Properties predicted by machine learning (not calculations):

## bcc Li(100)/bcc Cr(100) junction
ML-r2SCAN+rVV10 results
contact potential: -0.76 eV

## cubic Fe(100)/hexagonal Ru(0001) junction
ML-r2SCAN+rVV10 results
contact potential: -1.21 eV

## P63/mcm Ta5N6(10-10) on I4/m Ti5Te4(110)
ML-r2SCAN+rVV10 results
contact potential: 0.04 eV

## cubic LaS(100)/cubic Mo₃Si(110) junction
ML-r2SCAN+rVV10 results
contact potential: -1.94 eV